Calculated results with some random noise added

| crystal | symmetry | case | method | remark | result |
|---|---|---|---|---|---|
| wurtzite GaN | P63mc | complex of B in place of one Ga atom and Mg at a Ga site | approximate HSE06 | - | binding energy (positive if they attract) (B_Ga(0) + Mg_Ga(-1) → B_Ga–Mg_Ga(-1)) 0.36 eV |
| crystalline InGaZnO4, with Ga and Zn ordered in rows | - | extra, interstitial F atom paired with a H interstitial | approximate HSE06 | F_i–H_i(+2) is lower with its parts further apart; the host may rearrange around F_i–H_i(+2); F_i(+1) can rearrange into a lower defect; F_i can rearrange into a lower defect | complex binding energy for total charge +2 0.04 eV |
| monoclinic ZrO2 | - | single Cl atom replacing O with Sc on the Zr sublattice as its nearest neighbour | approximate HSE06 | - | complex binding energy with E_F at the conduction band's bottom 0.59 eV |
| zinc-blende SiGe | F-43m | As in place of one Si atom next to P replacing a Ge atom, an ordered alloy | approximate HSE06 | As_Si–P_Ge can rearrange into a lower defect | neutral binding energy 0.57 eV |
| Hf0.5Zr0.5O2 in hafnia's polar orthorhombic form, with Hf and Zr in alternate (001) planes | - | yttrium replacing a hafnium atom paired with a missing oxygen atom | approximate HSE06 | - | neutral complex dissociation energy 3.72 eV |
| monoclinic HfO2 | P21/c | W on Hf's site next to a vacancy of O | approximate HSE06 | - | binding energy of the pair in charge state +4 -0.51 eV |
| zinc-blende GaAs | - | nearest-neighbour pair of the As_Ga substitutional defect and the S_As substitutional defect | approximate HSE06 | - | binding energy (Fermi level at the valence band's top) -0.27 eV |
| rock-salt MgO | - | Sc-on-Mg substitution in the first coordination shell of Na substituting for Mg | approximate HSE06 | - | binding energy evaluated at the valence band's top 0.33 eV |
| α-Al2O3 | - | germanium on the aluminum site next to interstitial hydrogen | approximate HSE06 | - | charge-conserving binding energy for Ge_Al(+1) + H_i(+1) → Ge_Al–H_i(+2) -0.35 eV |
| tungstenite (WS2) | P63/mmc | Nb on W's site next to O on S's site | approximate HSE06 | - | charge-neutral pair binding energy 0.24 eV |
| alpha-quartz SiO2 | P3221 | complex of substitutional B on the Si site and Ga occupying one Si site at nearest-neighbour separation | approximate HSE06 | - | pair binding energy (B_Si(-1) + Ga_Si(-1) → B_Si–Ga_Si(-2)) -0.97 eV |
| silicon | - | S_Si substitution beside substitutional Pt on the Si sublattice | approximate HSE06 | - | energy gain upon Pt_Si(0) + S_Si(+2) → Pt_Si–S_Si(+2) 1.17 eV |